Values estimated by a neural network for materials that may not exist (not calculations).

We ran ML-r²SCAN on rhombohedral F12KRb2Sc3 [R-3m] and found that its average electron effective mass is 6.5 m0.

When a-TiY (atomic ratio Ti:Y = 54:46) is calculated with ML-r²SCAN (remark: a learned potential made the glass), the mass density (ρ) is 4.45 g/cm^3.

We ran ML-r²SCAN on tetragonal CuInMgTi [P4mm] and found that its estimated band gap is 0.00 eV.

When β-Ga2O3(-201) covered by VPd2 is calculated with ML-r²SCAN, the interface energy is 1.00 J/m2.